Ho2Au3MgGa4 [P-4m2] | ML-r²SCAN | longitudinal elastic wave velocity (v_l): 3.8 km s⁻¹
TaAl3 on c-BN(110) | ML-r2SCAN with HSE06 band edges (remark: this method failed a lab check) | p-SBH: 3.0 eV